Note: every value here is a machine-learned estimate of the named method's result; none was calculated or measured. Some random noise has been added.

For the hafnium vacancy complexed with zirconium-site boron (V_{Hf}–B_{Zr}) in ZrHfO4 (Pc, monoclinic, an ordered alloy), we find the surrogate HSE06 binding energy Eb (neutral defects, positive means attraction) to be about -0.3 eV.
Question: For the In (101)/Ni2Si (210) junction incorporating 4.8 atoms of Cl per square nanometre (remark: not checked against measurements), what is the relaxed separation work in surrogate r2SCAN? Answer: 1.2 J/m^2.
At the surrogate r2SCAN level, the interfacial segregation energy for an extra Mo atom between lattice sites placed at the Hf3Ge2-on-Ge (110) interface (remark: an idealized interface) is about -3.0 eV.
Density functional theory with surrogate HSE06 puts the total binding energy for the vacancy-dopant cluster Bi3SnV in diamond cubic elemental silicon (remark: all defects neutral) at about 6.44 eV.
Question: For Co at an interstitial site trapped by the vacancy-centred Ga2V cluster in Ge (germanium), what is the attachment energy (one extra neutral interstitial joining a neutral cluster, positive if bound) in surrogate HSE06? Answer: about 3.13 eV.
Method: surrogate HSE06; property: binding energy E_b (neutral pair from neutral constituents, positive means attraction); structure: titanium at an interstitial site paired with a substitutional boron impurity in Si-I; value: 1.7 eV.
The surrogate HSE06 binding energy (positive if they attract) (between neutral defects) for the (Ti(i)–Ti(Hf)) defect complex in zircon-type HfSiO4 is 2.5 eV.
Question: For a defect pair of a H dopant on an O site and a Zr interstitial defect in ceria (cerium(IV) oxide), what is the binding energy (positive if they attract) (between neutral defects) in surrogate HSE06? Answer: about 1.9 eV.
If you need the impurity-modified work of separation for TiN (001) deposited over 10.1 atoms of H per square nanometre on BaO-terminated BaTiO3 (001) (remark: this method failed a lab check: a work of adhesion's change between two substrates), surrogate r2SCAN+rVV10 gives about 0.4 J/m^2.
Next is the BaGe/Si (001) interface with an extra N atom between lattice sites (remark: an idealized interface), where surrogate r2SCAN puts the dopant segregation energy at -2.8 eV.
For the binding energy of the complex for neutral pair from neutral constituents (energy released on pairing) for Sb at a substitutional site complexed with Pd at a substitutional site ($\mathrm{Sb_{Si}}$–$\mathrm{Pd_{Si}}$) in Si, the surrogate HSE06 value is about 1.5 eV.
The best-site segregation energy that surrogate r2SCAN assigns to Al on a host lattice site at the plane of contact between LaIr2 (relaxed from COD 2310884) and Si (110) (remark: an idealized interface) is -1.5 eV.
Going by surrogate HSE06, the cluster binding energy (isolated neutral vacancy and dopants minus the neutral cluster) for the C2SnV complex in diamond-cubic Ge (Fd-3m) should be 0.7 eV.
Applied to a vacancy whose nearest neighbours include three Ge in diamond cubic silicon (Fd$\bar{3}$m) after capturing interstitial Ti (remark: all defects neutral), surrogate HSE06 gives the stepwise interstitial binding energy as 3.1 eV.
